Estimates for ideal, clean interfaces

At the surrogate r2SCAN+rVV10 level, R-3m As(0001) on R-3m SnSb2Te4(0001) (remark: this method failed a lab check: work of separation) shows a work of separation per unit area of 0.3 J m⁻². At the surrogate r2SCAN+rVV10 level, P4$_2$/nmc Nb$_4$O$_5$ (100) on Im$\bar{3}$m tungsten (110) shows a work of separation per unit area of 4 J m⁻². At the surrogate r2SCAN+rVV10 level, P4/nmm TaMoN (001) on R$\bar{3}$m RbSmS$_2$ (10$\bar{1}$1) (remark: this method failed a lab check: work of separation) shows a work of separation per unit area of 0.7 J m⁻². At the surrogate r2SCAN+rVV10 level, Im-3m Na(110) on Fd-3m Y2Ti2O7(110) (remark: this method failed a lab check: work of separation) shows a work of separation per unit area of 0.9 J m⁻². At the surrogate r2SCAN+rVV10 level, R$\bar{3}$m PtTe (0001) on Fm$\bar{3}$m lithium fluoride (100) (remark: this method failed a lab check: work of separation) shows a work of separation per unit area of 0.2 J m⁻². According to surrogate r2SCAN+rVV10, Fm$\bar{3}$m Co$_2$MnSi (111) on Pm$\bar{3}$m LuPd (100) has a work of separation per unit area of 4 J m⁻². At the surrogate r2SCAN+rVV10 level, Fm$\bar{3}$m tantalum carbide (100) on Fm$\bar{3}$m rubidium hexachlorostannate (100) (remark: this method failed a lab check: work of separation) shows a work of separation per unit area of 0.3 J m⁻². At the surrogate r2SCAN+rVV10 level, I4/mmm Gd2BiO2(101) on P63/mmc Tm(10-10) shows a work of separation per unit area of 2.5 J m⁻². At the surrogate r2SCAN+rVV10 level, Pm$\bar{3}$m niobium monoxide (100) on P4/nmm neodymium oxybromide (001) (remark: this method failed a lab check: work of separation) shows a work of separation per unit area of 0.7 J m⁻². At the surrogate r2SCAN+rVV10 level, Cmc2$_1$ bismuth metasilicate (110) on Pnma lanthanum borate (100) shows a work of separation per unit area of 1 J m⁻². At the surrogate r2SCAN+rVV10 level, Pnma lanthanum yttrium oxide (100) on Fm$\bar{3}$m potassium hydride (100) shows a work of separation per unit area of 0.6 J m⁻². At the surrogate r2SCAN+rVV10 level, R$\bar{3}$m diyttrium carbide (0001) on F$\bar{4}$3m silicon carbide (111)B (remark: this method failed a lab check: work of separation) shows a work of separation per unit area of 4.2 J m⁻². According to surrogate r2SCAN+rVV10, a cerium (001)/dinickel boride (112) stack (remark: this method has passed no lab check, and failed one on pairs that react) has an interface separation energy of 3.9 J m⁻². At the surrogate r2SCAN+rVV10 level, Fm$\bar{3}$m calcium sulfide (100) on P$\bar{3}$m1 tin diselenide (0001) shows a work of separation per unit area of 0.3 J m⁻². According to surrogate r2SCAN+rVV10, Pnma SrRuO3(010) on F-43m CuBr(110) (remark: this method failed a lab check: work of separation) has a work of separation per unit area of 0.9 J m⁻². At the surrogate r2SCAN+rVV10 level, P-6m2 MoP(10-11) on Cmc21 BaMgF4(010) (remark: this method failed a lab check: work of separation) shows a work of separation per unit area of 0.8 J m⁻². According to surrogate r2SCAN+rVV10, Fm$\bar{3}$m strontium oxide (100) on P2$_1$/m zirconium triselenide (101) has a work of separation per unit area of 0.4 J m⁻². According to surrogate r2SCAN+rVV10, Pbcn dimolybdenum carbide (010) on Fm$\bar{3}$m palladium (110) has a work of separation per unit area of 4.3 J m⁻². According to surrogate r2SCAN+rVV10, I4/mcm pentavanadium trisilicide (101) on P6/mmm tantalum diboride (0001) has a work of separation per unit area of 4.9 J m⁻². According to surrogate r2SCAN+rVV10, Fd$\bar{3}$m LaNi$_2$ (111) on R$\bar{3}$m Bi$_3$Se$_4$ (0001) has a work of separation per unit area of 2.1 J m⁻². At the surrogate r2SCAN+rVV10 level, Fm$\bar{3}$m Co$_2$MnGa (110) on Pm$\bar{3}$m HfRu (110) shows a work of separation per unit area of 4.4 J m⁻². At the surrogate r2SCAN+rVV10 level, P4/mmm NbIr(101) on I4/mmm Pa(110) shows a work of separation per unit area of 4.3 J m⁻². According to surrogate r2SCAN+rVV10, Fddd scandium(III) telluride (001) on C2/m barium bismuthate (10$\bar{1}$) has a work of separation per unit area of 1.2 J m⁻². According to surrogate r2SCAN+rVV10, Fm$\bar{3}$m tin telluride (100) on Pnna GeAsSe (001) has a work of separation per unit area of 0.3 J m⁻².